Within ML-r2SCAN+rVV10, amorphous Bi40Ge31Si23Sn6 oxide (remark: a learned potential made the glass) is found to have a density (d) of 5.89 g/cm3.
non-crystalline Si0.68B0.32OxNy (N/(N+O) = 0.13) was studied in ML-r2SCAN+rVV10 (remark: a learned potential made the glass), where its density (d) equals 2.16 g/cm3.
amorphous W58Fe25Hf17 was studied in ML-r²SCAN (remark: a learned potential made the glass), where its density (d) equals 15.67 g/cm3.
amorphous Co69Ba22Hf9 oxide was studied in ML-r2SCAN+rVV10 (remark: a learned potential made the glass), where its density (d) equals 5.91 g/cm3.
Within ML-r2SCAN+rVV10, amorphous Si67B20Zr13 oxynitride with 9% N (remark: a learned potential made the glass) is found to have a density (d) of 2.58 g/cm3.
non-crystalline Ge38S7Se55 was studied in ML-r2SCAN+rVV10 (remark: a learned potential made the glass), where its density (d) equals 4.21 g/cm3.
amorphous Ta27Sn18Te55 was studied in ML-r2SCAN+rVV10 (remark: a learned potential made the glass), where its density (d) equals 7.54 g/cm3.
non-crystalline B0.71La0.18Zn0.11OxNy (N/(N+O) = 0.18) was studied in ML-r2SCAN+rVV10 (remark: a learned potential made the glass), where its density (d) equals 3.63 g/cm3.
non-crystalline Ge45Sb16Si39 was studied in ML-r2SCAN+rVV10 (remark: a learned potential made the glass), where its density (d) equals 4.71 g/cm3.
Within ML-r2SCAN+rVV10, non-crystalline Se0.8Al0.2 (remark: a learned potential made the glass) is found to have a density (d) of 4.01 g/cm3.
Within ML-r2SCAN+rVV10, non-crystalline Sc0.84Y0.16O1.5 (remark: a learned potential made the glass) is found to have a density (d) of 4.10 g/cm3.
amorphous K47Si39B14 oxide was studied in ML-r2SCAN+rVV10 (remark: a learned potential made the glass), where its density (d) equals 2.31 g/cm3.